Machine-learning estimates, not calculations

According to ML-predicted r2SCAN, the interstitial As atom [+2] in 4H-SiC has a hopping barrier for long-range diffusion of 2.27 eV.
At the estimated r2SCAN level, Ru migration by the interstitial mechanism in Al2O3 (C2/m) (θ-phase, charge +2) shows a migration enthalpy of 1.38 eV.
According to ML-estimated HSE06, W migration by the interstitial mechanism in MoS2 (P63/mmc) (bulk 2H, charge 0) has a migration barrier of 1.55 eV.
According to ML-predicted r2SCAN, interstitially diffusing Ga in charge state +1 in ZrSiO4 (zircon-type) has a kinetic barrier to long-range diffusion of 0.49 eV.
At the surrogate r2SCAN level, diffusing Hf interstitials [+1] in β-Si3N4 shows a migration barrier of 0.96 eV.
According to ML-predicted r2SCAN, the La_Ga-V_Ga pair, q = -3 in zinc-blende GaP has an energy barrier for diffusion (excluding formation) of 2.49 eV.
At the ML-HSE06 level, migration of interstitial Co in SiGe (F-43m) (ordered zinc-blende, charge 0) shows an activation energy for migration of 0.38 eV.
According to surrogate HSE06, migration of interstitial molybdenum in AlN (P63mc) (wurtzite, charge +3) has a migration barrier of 2.16 eV.
At the ML-estimated r2SCAN level, As interstitial carrying total charge +5 in LaAlO3 (R-3c) (rhombohedral) shows an activation energy for migration of 2.79 eV.
At the ML-estimated r2SCAN level, O on Ni moving with a neighbouring V_Ni in orthorhombic NiSi shows a diffusion barrier of 2.28 eV.
According to estimated HSE06, Ge on Be moving with a neighbouring V_Be in charge state -2 in wurtzite BeO has a migration barrier of 2.31 eV.
According to ML-estimated r2SCAN, the interstitial Mn atom in charge state +2 in zinc-blende GaSb has a long-range migration barrier of 0.57 eV.
According to ML-predicted r2SCAN, diffusing Zr interstitials in charge state +4 in zinc-blende CdTe has a rate-limiting migration barrier of 1.55 eV.
According to ML-r2SCAN, Be(Ta) diffusing via V(Ta) in bcc Ta has a hopping barrier for long-range diffusion of 0.92 eV.
According to ML-predicted HSE06, the -2 state of W_Sc + V_Sc complex in Sc2O3 (Ia-3) (bixbyite) has a migration barrier of 3.26 eV.
According to estimated r2SCAN, the +3 state of the F_As-V_As pair in AlAs (zinc-blende) has an activation energy for migration of 2.29 eV.
According to surrogate HSE06, Se on O moving with a neighbouring V_O carrying total charge +2 in HfO2 (P21/c) (monoclinic) has an activation energy for migration of 2.77 eV.
According to ML-HSE06, Mg_i with charge +2 in ZnTe (F-43m) (zinc-blende) has a long-range migration barrier of 0.75 eV.
According to surrogate r2SCAN, I migration by the vacancy mechanism in ZnSe (F-43m) (zinc-blende, on Se's site, paired with a vacancy of Se, charge +2) has a hopping barrier for long-range diffusion of 2.02 eV.
At the ML-estimated r2SCAN level, diffusing Sn interstitials [+4] in Cu2O (Pn-3m) (cuprite) shows a kinetic barrier to long-range diffusion of 1.05 eV.
According to estimated HSE06, Cl migration by the vacancy mechanism in Ge (Fd-3m) (diamond-cubic, on Ge's site, paired with a vacancy of Ge, charge +1) has an activation energy for migration of 1.82 eV.
At the estimated HSE06 level, the Si interstitial [+2] in HfZrO4 (Pc) (ordered ferroelectric) shows an activation energy for migration of 1.78 eV.
At the estimated r2SCAN level, vanadium migration by the interstitial mechanism in ZrO2 (P21/c) (monoclinic, charge +1) shows a migration barrier of 2.66 eV.